Neural-network predictions for possibly hypothetical materials.

We ran ML-r2SCAN with hybrid band edges on amorphous Sc0.5Hf0.5O1.07N0.46 on In2AsP (remark: a learned potential made the glass; this method failed a lab check) and found that its band offset CBM(Sc$_{0.5}$Hf$_{0.5}$O$_{1.07}$N$_{0.46}$) − CBM(In$_2$AsP) is 2.4 eV.

We ran ML-r2SCAN with hybrid band edges on a-Ta$_{0.8}$Ba$_{0.2}$O$_{2.2}$ deposited on Si$_3$Ge (remark: a learned potential made the glass; this method failed a lab check) and found that its band offset CBM(Ta$_{0.8}$Ba$_{0.2}$O$_{2.2}$) − CBM(Si$_3$Ge) is 1.1 eV.

When amorphous Hf0.9Nd0.1O1.95 on SiGe is calculated with ML-r2SCAN with hybrid band edges (remark: a learned potential made the glass; this method failed a lab check; 4f levels left out), the band offset CBM(Hf$_{0.9}$Nd$_{0.1}$O$_{1.95}$) − CBM(SiGe) is 2.1 eV.

We ran ML-r2SCAN with hybrid band edges on a-In$_{0.8}$Be$_{0.2}$O$_{1.4}$ deposited on 4H-SiC (remark: a learned potential made the glass; this method failed a lab check) and found that its band offset CBM(In$_{0.8}$Be$_{0.2}$O$_{1.4}$) − CBM(4H-SiC) is -1.8 eV.

When a-SnSrO$_3$ deposited on gallium nitride is calculated with ML-r2SCAN with hybrid band edges (remark: a learned potential made the glass; this method failed a lab check), the band offset CBM(SnSrO$_3$) − CBM(GaN) is 0.0 eV.

When a-Ga$_{0.8}$Y$_{0.2}$O$_{1.5}$ deposited on InGaAs$_2$ is calculated with ML-r2SCAN with hybrid band edges (remark: a learned potential made the glass; this method failed a lab check), the band offset CBM(Ga$_{0.8}$Y$_{0.2}$O$_{1.5}$) − CBM(InGaAs$_2$) is 1.2 eV.

We ran ML-r2SCAN with hybrid band edges on a-B$_2$Sr$_2$O$_5$ deposited on single-layer tungsten diselenide (remark: a learned potential made the glass; this method failed a lab check) and found that its band offset CBM(B$_2$Sr$_2$O$_5$) − CBM(WSe$_2$) is 3.0 eV.

When a-Be$_{0.6}$Zr$_{0.4}$O$_{1.4}$ deposited on gallium nitride is calculated with ML-r2SCAN with hybrid band edges (remark: a learned potential made the glass; this method failed a lab check), the band offset CBM(Be$_{0.6}$Zr$_{0.4}$O$_{1.4}$) − CBM(GaN) is 1.9 eV.

We ran ML-r2SCAN with hybrid band edges on a-Ga$_{0.7}$La$_{0.3}$O$_{1.29}$N$_{0.14}$ deposited on single-layer molybdenum disulfide (remark: a learned potential made the glass; this method failed a lab check) and found that its band offset CBM(Ga$_{0.7}$La$_{0.3}$O$_{1.29}$N$_{0.14}$) − CBM(MoS$_2$) is 1.8 eV.

We ran ML-r2SCAN with hybrid band edges on a-Dy$_{0.9}$Lu$_{0.1}$O$_{1.55}$ deposited on 4H-SiC (remark: a learned potential made the glass; this method failed a lab check; 4f levels left out) and found that its band offset CBM(Dy$_{0.9}$Lu$_{0.1}$O$_{1.55}$) − CBM(4H-SiC) is -0.2 eV.

We ran ML-r2SCAN with hybrid band edges on a-P$_{0.9}$Sc$_{0.1}$O$_{2.4}$ deposited on Ga$_2$AsP (remark: a learned potential made the glass; this method failed a lab check) and found that its band offset CBM(P$_{0.9}$Sc$_{0.1}$O$_{2.4}$) − CBM(Ga$_2$AsP) is 3.8 eV.

When a-NdNbO$_4$ deposited on indium arsenide is calculated with ML-r2SCAN with hybrid band edges (remark: a learned potential made the glass; this method failed a lab check; 4f levels left out), the band offset CBM(NdNbO$_4$) − CBM(InAs) is 2.7 eV.

When amorphous B0.8Mg0.2O1.4 on 4H-SiC is calculated with ML-r2SCAN with hybrid band edges (remark: a learned potential made the glass; this method failed a lab check), the band offset CBM(B$_{0.8}$Mg$_{0.2}$O$_{1.4}$) − CBM(4H-SiC) is 2.8 eV.

We ran ML-r2SCAN with hybrid band edges on a-La$_2$Si$_2$O$_7$ deposited on 4H-SiC (remark: a learned potential made the glass; this method failed a lab check) and found that its band offset CBM(La$_2$Si$_2$O$_7$) − CBM(4H-SiC) is 1.8 eV.

We ran ML-r2SCAN with hybrid band edges on a-Hf$_2$Sc$_2$O$_7$ deposited on silicon (remark: a learned potential made the glass; this method failed a lab check) and found that its band offset CBM(Hf$_2$Sc$_2$O$_7$) − CBM(Si) is 1.5 eV.

We ran ML-r2SCAN with hybrid band edges on a-Si$_{0.9}$Sc$_{0.1}$O$_{1.95}$ deposited on indium phosphide (remark: a learned potential made the glass; this method failed a lab check) and found that its band offset CBM(Si$_{0.9}$Sc$_{0.1}$O$_{1.95}$) − CBM(InP) is 4.4 eV.

We ran ML-r2SCAN with hybrid band edges on amorphous Sr0.6Hf0.4O1.4 on monolayer MoS2 (remark: a learned potential made the glass; this method failed a lab check) and found that its band offset CBM(Sr$_{0.6}$Hf$_{0.4}$O$_{1.4}$) − CBM(MoS$_2$) is 3.5 eV.

We ran ML-r2SCAN with hybrid band edges on a-Ca$_2$Sc$_2$O$_5$ deposited on silicon (remark: a learned potential made the glass; this method failed a lab check) and found that its band offset CBM(Ca$_2$Sc$_2$O$_5$) − CBM(Si) is 1.6 eV.

When amorphous Al0.9Ga0.1O1.5 on monolayer MoS2 is calculated with ML-r2SCAN with hybrid band edges (remark: a learned potential made the glass; this method failed a lab check), the band offset CBM(Al$_{0.9}$Ga$_{0.1}$O$_{1.5}$) − CBM(MoS$_2$) is 1.9 eV.

We ran ML-r2SCAN with hybrid band edges on a-Si$_{0.6}$Tm$_{0.4}$O$_{1.8}$ deposited on 4H-SiC (remark: a learned potential made the glass; this method failed a lab check; 4f levels left out) and found that its band offset CBM(Si$_{0.6}$Tm$_{0.4}$O$_{1.8}$) − CBM(4H-SiC) is 1.8 eV.

We ran ML-r2SCAN with hybrid band edges on a-Al$_{0.5}$Sm$_{0.5}$O$_{0.91}$N$_{0.39}$ deposited on gallium arsenide (remark: a learned potential made the glass; this method failed a lab check; 4f levels left out) and found that its band offset CBM(Al$_{0.5}$Sm$_{0.5}$O$_{0.91}$N$_{0.39}$) − CBM(GaAs) is 1.6 eV.

When a-Ga$_{0.6}$La$_{0.4}$O$_{1.5}$ deposited on 4H-SiC is calculated with ML-r2SCAN with hybrid band edges (remark: a learned potential made the glass; this method failed a lab check), the band offset CBM(Ga$_{0.6}$La$_{0.4}$O$_{1.5}$) − CBM(4H-SiC) is -0.1 eV.

We ran ML-r2SCAN with hybrid band edges on a-YO$_{1.29}$N$_{0.14}$ deposited on gallium nitride (remark: a learned potential made the glass; this method failed a lab check) and found that its band offset CBM(Y$_1$O$_{1.29}$N$_{0.14}$) − CBM(GaN) is 1.2 eV.

We ran ML-r2SCAN with hybrid band edges on a-Y$_{0.7}$La$_{0.3}$O$_{1.09}$N$_{0.27}$ deposited on gallium nitride (remark: a learned potential made the glass; this method failed a lab check) and found that its band offset CBM(Y$_{0.7}$La$_{0.3}$O$_{1.09}$N$_{0.27}$) − CBM(GaN) is 1.0 eV.

When a-Hf$_{0.8}$P$_{0.2}$O$_{2.1}$ deposited on single-layer molybdenum disulfide is calculated with ML-r2SCAN with hybrid band edges (remark: a learned potential made the glass; this method failed a lab check), the band offset CBM(Hf$_{0.8}$P$_{0.2}$O$_{2.1}$) − CBM(MoS$_2$) is 2.4 eV.

We ran ML-r2SCAN with hybrid band edges on a-Ga$_{0.9}$Sm$_{0.1}$O$_{1.5}$ deposited on 4H-SiC (remark: a learned potential made the glass; this method failed a lab check; 4f levels left out) and found that its band offset CBM(Ga$_{0.9}$Sm$_{0.1}$O$_{1.5}$) − CBM(4H-SiC) is -0.8 eV.

We ran ML-r2SCAN with hybrid band edges on amorphous B0.9Sc0.1O1.5 on Si (remark: a learned potential made the glass; this method failed a lab check) and found that its band offset CBM(B$_{0.9}$Sc$_{0.1}$O$_{1.5}$) − CBM(Si) is 3.3 eV.

We ran ML-r2SCAN with hybrid band edges on a-Ta$_{0.7}$Sn$_{0.3}$O$_{2.35}$ deposited on 4H-SiC (remark: a learned potential made the glass; this method failed a lab check) and found that its band offset CBM(Ta$_{0.7}$Sn$_{0.3}$O$_{2.35}$) − CBM(4H-SiC) is 0.1 eV.

When a-Hf$_2$Pr$_2$O$_7$ deposited on gallium nitride is calculated with ML-r2SCAN with hybrid band edges (remark: a learned potential made the glass; this method failed a lab check; 4f levels left out), the band offset CBM(Hf$_2$Pr$_2$O$_7$) − CBM(GaN) is 1.7 eV.

When amorphous Ge2Al2O7 on SiGe3 is calculated with ML-r2SCAN with hybrid band edges (remark: a learned potential made the glass; this method failed a lab check), the band offset CBM(Ge$_2$Al$_2$O$_7$) − CBM(SiGe$_3$) is 1.4 eV.

When a-Dy$_2$Zr$_2$O$_7$ deposited on single-layer tungsten disulfide is calculated with ML-r2SCAN with hybrid band edges (remark: a learned potential made the glass; this method failed a lab check; 4f levels left out), the band offset CBM(Dy$_2$Zr$_2$O$_7$) − CBM(WS$_2$) is 2.5 eV.

When a-Ta$_{0.7}$Y$_{0.3}$O$_{2.2}$ deposited on silicon is calculated with ML-r2SCAN with hybrid band edges (remark: a learned potential made the glass; this method failed a lab check), the band offset CBM(Ta$_{0.7}$Y$_{0.3}$O$_{2.2}$) − CBM(Si) is 0.9 eV.